A fitted model's guesses for known or invented materials:

[ML-r²SCAN] Ag2Al2TeS3 in C2: predicted volume deformation potential of the minimum direct band gap = -2.45 eV
[ML-r2SCAN+U] monoclinic magnesium chromium fluoride MgCrF5 in C2/c, #15: predicted volume deformation potential of the minimum direct band gap = -1.89 eV
[ML-r2SCAN+rVV10] monoclinic C10H8I2CdCl2N2 in P21/c, #14: predicted volume deformation potential of the minimum direct band gap = 0.32 eV
[ML-r2SCAN+rVV10] monoclinic ordered Cs0.25K0.75MgBi in C2/c, #15: predicted volume deformation potential of the minimum direct band gap = -3.33 eV
[ML-r²SCAN] orthorhombic yttrium bismuth oxide YBiO3 in Imma, #74: predicted volume deformation potential of the minimum direct band gap = -0.53 eV
[ML-r2SCAN+rVV10] cubic yttrium zinc selenide Y2Zn7Se10 in Pm-3n, #223: predicted volume deformation potential of the minimum direct band gap = -1.52 eV
[ML-r²SCAN] CaCdSnO4 in Imma: predicted volume deformation potential of the minimum direct band gap = -4.15 eV
[ML-r²SCAN] orthorhombic potassium yttrium vanadium oxide KYV2O7 in Cmcm, #63: predicted volume deformation potential of the minimum direct band gap = -0.37 eV
[ML-r²SCAN] orthorhombic CsMoS2F3 in Imma, #74: predicted volume deformation potential of the minimum direct band gap = 0.38 eV
[ML-r²SCAN] orthorhombic lithium copper oxide Li3Cu2O4 in Cmcm, #63: predicted volume deformation potential of the minimum direct band gap = 0.38 eV
[ML-r²SCAN] rhombohedral silver magnesium fluoride AgMgF6 in R-3, #148: predicted volume deformation potential of the minimum direct band gap = -0.04 eV
[ML-r²SCAN] Sr3La4MgAl4Ge4O24 in P-1: predicted volume deformation potential of the minimum direct band gap = -5.80 eV